According to ML-DFT-r2SCAN, the neutral O vacancy (VO) in CsMn$_3$O$_6$ in I4$_1$/amd (O-rich) has a formation energy of 2.60 eV.
At the ML-r2SCAN+rVV10 level, Al$_6$Ge$_5$(11$\bar{2}$0)/Ga$_2$AsP(001) [zincblende (100)] (remark: this method failed a lab check) shows a work of separation of 1.55 J/m².
At the ML-DD-RSH-CAM level, Mo on Zr's site in Ba3Zr2O7 in I4/mmm (remark: further charges may be stable) shows a transition level above valence band (+1/0) of 3.52 eV.
According to ML-DFT-r2SCAN, K$_2$MgTi$_3$O$_8$ in P6$_3$mc has a formation energy of -3.02 eV/atom.
At the ML-r2SCAN with HSE06's shift level, glassy (Ta$_2$O$_5$)$_{0.76}$(La$_2$O$_3$)$_{0.24}$ (remark: a learned potential made the glass; this method failed a lab check) shows a predicted Tauc gap of 4.82 eV.
At the ML-r2SCAN+rVV10 level, amorphous Sb41Ge22Se37 (remark: a learned potential made the glass) shows a Young's modulus of 28.2 GPa.
At the ML-r2SCAN on a learned potential's paths level, interstitial Fe (Fe$_\text{i}$) diffusion in Fe$_8$Co$_3$Ga in P4/mmm (path: the easiest) shows a migration barrier of 0.33 eV.
According to ML-DFT-r2SCAN, La$_2$CoPt$_3$Ge$_4$ in P$\bar{4}$2m has a predicted band gap of 0.00 eV.
According to ML-DFT-r2SCAN, Pb$_4$O(AsO$_4$)$_2$ in P2$_1$/c has an electron effective mass of 0.90 m_e.
At the ML-r2SCAN with HSE06 band edges level, N-terminated diamond(001) covered by Hf$_3$Rh$_5$ (remark: this method failed a lab check) shows an electron barrier of 3.41 eV.
At the ML-DFT-r2SCAN level, the (104) surface of V2Pd9Al in P4/mmm shows a surface energy of 1.68 J/m2.
According to ML-DFT-r2SCAN, amorphous SiO$_2$/HfO$_2$ with a mixed-oxide dipole layer (50% In, 50% Nd) (remark: a learned potential made the glass; this method failed a lab check; the HfO2 is largely crystalline) has a threshold shift of -0.383 V.
At the ML-DFT-r2SCAN level, Os on CdZnTe2(001) shows an interface energy of 2.11 J/m².
At the ML-PBE0 level, TaYO$_4$ in I4$_1$/amd shows a formation energy of -3.35 eV/atom.
At the ML-DFT-r2SCAN level, RaTeO$_4$ in Pbcn shows an electronic permittivity by r2SCAN of 3.25.
According to ML-r2SCAN+rVV10 with HSE06 band edges, interstitial P in Sr3ScP3 in Cmce (remark: further charges may be stable) has a transition level above valence band (0/-1) of 1.08 eV.
According to ML-HSE06 with spin–orbit coupling, the In$_{0.3125}$Ga$_{0.6875}$As–GaP$_{0.5625}$Sb$_{0.4375}$ heterointerface grown on GaAs(001) (remark: this method failed a lab check) has a hole barrier from the first layer into the second of -0.19 eV.
At the ML-DFT-r2SCAN level, a WTa$_2$C$_2$(010) slab in Cm shows a work function of 4.02 eV.
At the ML-r2SCAN with HSE06 band edges level, Si on the N site (SiN) in Ge$_3$N$_4$ in P31c (remark: further charges may be stable) shows a transition level above valence band (+1/0) of 2.32 eV.
At the ML-DFT-HSE06 level, Sr$_2$Li$_2$MnMoO$_7$ in C2/m shows an electronic permittivity of 4.29.
According to ML-DFT-r2SCAN, Sr$_2$MgSn$_7$ in P$\bar{4}$m2 has a plasma frequency of 4.80 eV.
At the ML-r2SCAN+rVV10 level, Y$_{11}$Sc$_2$Te$_6$Au$_3$S$_{18}$ in P2$_1$/c shows a hole mass of 0.74 m_e.
At the ML-r2SCAN+rVV10 level, YMgCuP$_2$ in P3m1 shows a shear modulus of 53 GPa.
At the ML model of the study of adsorption in HSE06 (starting from r2SCAN+rVV10's structures) level, a Rb$_2$HgGeTe$_4$(001) slab in I$\bar{4}$2m shows an adsorption energy of CO by HSE06 of -0.18 eV.
At the ML-r2SCAN+rVV10 with HSE06 band edges level, TiN(001) on a delafossite-structured CuAlO$_2$(01$\bar{1}$2) substrate shows an electron barrier of 0.95 eV.
At the ML-DFT-r2SCAN level, In3Re on amorphous SiO2 (remark: a learned potential made the glass) shows a unrelaxed work of separation of 0.09 J/m².
At the ML model of an optimally tuned hybrid with spin-orbit coupling level, CsHfF$_5$ in Cmce shows a predicted band gap of 11.19 eV.
At the ML-r2SCAN+rVV10 with HSE06 band edges level, the ScAlN$_2$(010) [wurtzite (10-10)]/CaWO$_4$(001) heterointerface shows a valence offset (film less substrate) of 3.04 eV.
According to ML-DFT-r2SCAN, Zr$_3$Ca$_3$Sb$_2$ in R32 has a bulk modulus of 57 GPa.
At the ML-DFT-r2SCAN level, Ni2MnSb in P4/ncc shows a formation energy of -0.15 eV/atom.
According to ML-DFT-HSE06, Al$_8$FeSn$_3$Te$_4$O$_{24}$ in P$\bar{3}$m1 has a predicted band gap of 2.35 eV.
According to ML-r2SCAN+rVV10, CsNaWS4 in P21/m has a predicted band gap of 2.17 eV.